Predictions of a model fitted to DFT for materials that may not exist (not first-principles results).

## amorphous Ge34Ga4S30Te32
ML-r2SCAN+D3 results
remark: a learned potential made the glass
energy of formation: -0.1 eV/atom

## melt-quenched amorphous Te-Se-Sb (26 at.% Se and 24 at.% Sb, balance Te)
ML-r2SCAN+D3 results
remark: a learned potential made the glass
energy of formation: 0.0 eV/atom

## melt-quenched amorphous aluminum tantalum silicon strontium oxide (Ta/(Al+Ta+Si+Sr) = 0.4, Si/(Al+Ta+Si+Sr) = 0.1, Sr/(Al+Ta+Si+Sr) = 0.05)
ML-r²SCAN results
remark: a learned potential made the glass
energy of formation: -3.0 eV/atom

## melt-quenched amorphous tantalum silicon scandium oxide (Si/(Ta+Si+Sc) = 0.37, Sc/(Ta+Si+Sc) = 0.15)
ML-r²SCAN results
remark: a learned potential made the glass
energy of formation: -3.0 eV/atom

## melt-quenched amorphous tantalum aluminum lanthanum oxide (Al/(Ta+Al+La) = 0.3, La/(Ta+Al+La) = 0.17)
ML-r²SCAN results
remark: a learned potential made the glass
energy of formation: -3.1 eV/atom

## melt-quenched amorphous SiMgON (28.8 at.% Si, 11.8 at.% Mg, 39.9 at.% O and 19.6 at.% N)
ML-r²SCAN results
remark: a learned potential made the glass
energy of formation: -2.2 eV/atom

## melt-quenched amorphous Te-S-Ga (28 at.% S and 23 at.% Ga, balance Te)
ML-r2SCAN+D3 results
remark: a learned potential made the glass
energy of formation: -0.3 eV/atom

## melt-quenched amorphous Ga-Ge-Sb (33 at.% Ge and 17 at.% Sb, balance Ga)
ML-r2SCAN+D3 results
remark: a learned potential made the glass
energy of formation: -0.2 eV/atom

## melt-quenched amorphous Ge-Se (49 at.% Se, balance Ge)
ML-r2SCAN+D3 results
remark: a learned potential made the glass
energy of formation: -0.1 eV/atom

## melt-quenched amorphous Ge-S-Ga-As (29 at.% S, 18 at.% Ga and 5 at.% As, balance Ge)
ML-r2SCAN+D3 results
remark: a learned potential made the glass
energy of formation: -0.2 eV/atom

## melt-quenched amorphous silicon tantalum scandium oxide (Ta/(Si+Ta+Sc) = 0.38, Sc/(Si+Ta+Sc) = 0.11)
ML-r²SCAN results
remark: a learned potential made the glass
energy of formation: -3.0 eV/atom

## melt-quenched amorphous silicon scandium magnesium oxide (Sc/(Si+Sc+Mg) = 0.41, Mg/(Si+Sc+Mg) = 0.13)
ML-r²SCAN results
remark: a learned potential made the glass
energy of formation: -3.2 eV/atom